# Properties predicted by machine learning for known or invented materials

Within ML-r²SCAN+rVV10 with HSE06 band edges, the La (001)/Sr-terminated orthorhombic perovskite-type SrSnO₃ (010) interface is found to have an electron injection barrier of -0.3 eV.
the Ag (001)/wurtzite-type AlN (112̄0) interface was studied in ML-r²SCAN+rVV10 with HSE06 band edges, where its electron injection barrier equals 3.0 eV.
the Al (111)/β-YF3-type YF₃ (001) interface was studied in ML-r²SCAN+rVV10 with HSE06 band edges, where its electron injection barrier equals 3.4 eV.
the Nb (110)/scheelite-type BaWO₄ (001) interface was studied in ML-r²SCAN+rVV10 with HSE06 band edges, where its electron injection barrier equals 1.5 eV.
the Sn (100)/berlinite-type GaPO₄ (011̄2) interface was studied in ML-r²SCAN+rVV10 with HSE06 band edges, where its electron injection barrier equals 2.4 eV.
the Bi (0001)/orthorhombic perovskite-type NaTaO₃ (120) interface was studied in ML-r²SCAN+rVV10 with HSE06 band edges, where its electron injection barrier equals 0.2 eV.
the Os (0001)/TiO2-terminated cubic perovskite-type SrTiO₃ (001) interface was studied in ML-r²SCAN+rVV10 with HSE06 band edges, where its electron injection barrier equals 0.4 eV.
the Ir (001)/berlinite-type AlPO₄ (101̄2) interface was studied in ML-r²SCAN+rVV10 with HSE06 band edges, where its electron injection barrier equals 3.4 eV.
the Ir (001)/rock salt-type CaO (110) interface was studied in ML-r²SCAN+rVV10 with HSE06 band edges, where its electron injection barrier equals 2.5 eV.
Within ML-r²SCAN+rVV10 with HSE06 band edges, the Al (111)/rock salt-type NaCl (110) interface is found to have an electron injection barrier of 2.4 eV.
Rh(111) on Sb2O3(100) (valentinite structure) was studied in ML-r²SCAN+rVV10 with HSE06 band edges, where its electron injection barrier equals 1.5 eV.
Within ML-r²SCAN+rVV10 with HSE06 band edges, the Ni (001)/wolframite-type InTaO₄ (1̄11) interface is found to have an electron injection barrier of 2.0 eV.
Within ML-r²SCAN+rVV10 with HSE06 band edges, the Cr (110)/orthorhombic perovskite-type NaTaO₃ (001) interface is found to have an electron injection barrier of 0.0 eV.
Within ML-r²SCAN+rVV10 with HSE06 band edges, Sn(100) on BaSO4(100) (baryte structure) is found to have an electron injection barrier of 3.2 eV.
Within ML-r²SCAN+rVV10 with HSE06 band edges, the Re (0001)/HfO₂ (110) (polar orthorhombic hafnia type) interface is found to have an electron injection barrier of 2.6 eV.
Within ML-r²SCAN+rVV10 with HSE06 band edges, Pt3Sn(111) on ZrSiO4(100) (zircon structure) is found to have an electron injection barrier of 2.5 eV.